{"compound": "non-crystalline SnGeTeSe (atomic ratio Sn:Ge:Te:Se = 25:30:23:22)", "method": "ML-r2SCAN+rVV10", "remark": "a learned potential made the glass", "energy of formation from the elements [eV per atom]": -0.08}
{"compound": "non-crystalline Si₃₀.₁B₇.₁O₄₇.₂N₁₅.₇", "method": "ML-r2SCAN+rVV10", "remark": "a learned potential made the glass", "energy of formation from the elements [eV per atom]": -2.33}
{"compound": "non-crystalline Si₁₇.₅Ge₁₁.₁Pb₇.₁O₆₄.₃", "method": "ML-r2SCAN+rVV10", "remark": "a learned potential made the glass", "energy of formation from the elements [eV per atom]": -2.34}
{"compound": "non-crystalline SiB:H (21 at.% Si, 56 at.% B and 23 at.% H, mass density 2.322 g cm⁻³)", "method": "ML-r2SCAN+rVV10", "remark": "a learned potential made the glass", "energy of formation from the elements [eV per atom]": 0.21}